Neural-network predictions for real and hypothetical materials (not first-principles results):

With ML-r2SCAN+rVV10, we obtain for NaC5H3O4N2·H2O [P1] an effective mass of electrons of 4 m_0. Calculations on Sc2Ru [P-1] with ML-DFT-r2SCAN yield a B_0 of 92 GPa. Calculations on LiCaYS3 [C2/m] with ML-DFT-r2SCAN yield an average lattice thermal conductivity κ_L at room temperature without isotope scattering (Boltzmann transport equation, r2SCAN) of 3 W/(m K). With ML-DFT-r2SCAN, we obtain for the neutral Sc vacancy (VSc) in Sc4ZrGa3 [R-3m] (at the Sc-rich extreme) an E_form of 1.2 eV. With ML-r2SCAN with HSE06 band edges, we obtain for the S vacancy (VS) in AgLuSCl2 [Cmcm] (under the most favorable growth conditions for the defect) (remark: further charges may be stable) a defect formation energy with E_F halfway between the VBM and CBM of 2.5 eV. With ML-DFT-r2SCAN, we obtain for Ir5W2Ti2 [P-1] a plasma frequency of 3.5 eV. With ML-DFT-r2SCAN, we obtain for CsAl2F6 [Fd-3m] an estimated band-gap energy of 0.0 eV. With ML-DFT-r2SCAN, we obtain for the (010) surface of LiIn3P2S2 [Fmm2] a surface energy σ of 0.6 J/m2.